MgMn3Zn2Ga2Cu in Cmcm | ML-DFT-r2SCAN | Fermi-surface rms average of vF 3.80 ×10⁵ m/s
CuRh2 in P4/nmm | ML-DFT-r2SCAN | Fermi-surface rms average of vF 4.38 ×10⁵ m/s
CoZn6 in Fmmm | ML-DFT-r2SCAN | Fermi-surface rms average of vF 6.14 ×10⁵ m/s
ordered SrIn2Sn1.5Ge0.5 in P-4m2 | ML-DFT-r2SCAN | Fermi-surface rms average of vF 9.8 ×10⁵ m/s